Predictions of a model fitted to DFT for known or invented materials

According to ML-r²SCAN+rVV10, the (001) surface of LiAlGeTe4 (space group I-4) has a surface energy of 0.5 J/m².
At the ML-r²SCAN+U and HSE06 level, VTiTlO5 (space group No. 19) shows an electronic permittivity of 4.5.
According to ML-DFT (r2SCAN), Al3ZnNi4 (space group No. 123) has a shear modulus of 70 GPa.
According to ML-DFT (r2SCAN), SrHf2Sb2 (space group I4/mmm) has a formation energy of -0.7 eV per atom.
According to ML-r²SCAN+rVV10, amorphous hafnium magnesium aluminum oxide (Hf0.49Mg0.28Al0.23O1.605) (remark: a learned potential made the glass) has a formation energy of -3.4 eV/atom.
According to ML-hybrid DFT (HSE06), amorphous Se-As-S (42 at.% As and 15 at.% S, balance Se) (remark: a learned potential made the glass) has an estimated gap without tail states of 2.3 eV.
At the ML-HSE06+SOC level, In0.5625Al0.4375As/In0.5625Ga0.4375As on InAs0.025P0.975(110) (remark: this method failed a lab check) shows an electron barrier from the first layer into the second of -0.5 eV.
At the ML-r²SCAN+rVV10 level, Ce3GeTe2 (0 0 1) (space group No. 139) shows a surface energy of 0.6 J/m².
At the ML-r²SCAN+rVV10 level, amorphous (Hf0.74Zr0.21Si0.05)O2 (remark: a learned potential made the glass) shows a density of 8.3 g/cm³.
According to ML-DD-RSH-CAM, the Al(Sr) defect in Al2Sr3P4 (space group No. 58) (remark: further charges may be stable) has a transition level above valence band (0/-1) of 1.6 eV.
At the ML-r²SCAN+rVV10 level, Ca2PbO4 (space group No. 13) shows a formation energy of -2.4 eV per atom.
According to ML-DFT (r2SCAN), SrPbAl4O14B4 (space group No. 2) has an electronic permittivity of 2.6.
According to ML-r²SCAN+rVV10 with HSE06 band edges, the Sr3BiN(110) [Pm-3m]/CuGaS2(101) [I-42d] interface has a valence offset (film less substrate) of 1.6 eV.
At the ML-HSE06, on the structure from r²SCAN+U level, Bi3CaFe2P3O12 (space group No. 167) shows an electronic permittivity of 4.1.
At the ML-hybrid DFT (HSE06) level, NbLiRbKSe2S2 (space group No. 111) shows an estimated band gap of 2.9 eV.
At the ML-DFT (r2SCAN) level, Hf2Cu on Ge(111) shows an interface energy of -0.3 J/m².
At the ML-r²SCAN+rVV10 with HSE06 band edges level, the MgO(100) [Fm-3m]/SmSF(001) [P4/nmm] interface (remark: 4f levels left out) shows a valence offset (film less substrate) of 0.5 eV.
At the ML-DFT (r2SCAN) level, RaO2 (space group No. 225) shows an electronic permittivity of 3.4.
According to ML-DFT (r2SCAN), the Vac(Ni)^{0} defect in Ga3Ni4B2 (space group No. 123) (Ni-rich) has a formation energy of 0.7 eV.
At the ML-hybrid DFT (HSE06) level, La on Ba's site in BaSnS3 (space group Pnma) (remark: further charges may be stable) shows a transition level above valence band (+1/0) of 1.7 eV.
At the ML-hybrid DFT (HSE06) level, AuRbI4 (space group No. 14) shows an estimated band gap of 1.3 eV.
According to ML-r²SCAN+rVV10, a Ti(10-10) contact to 1L-α-In2Se3 (octahedral In down) has a unrelaxed work of separation of 6.5 J/m².
According to ML-r²SCAN with HSE06 band edges, interstitial O in KGa(SeO4)2 (space group P-1) (remark: further charges may be stable) has a transition level above valence band (0/-1) of 3.2 eV.
According to ML-DFT (r2SCAN), GaMn2Si (space group No. 4) has a plasma frequency of 2.3 eV.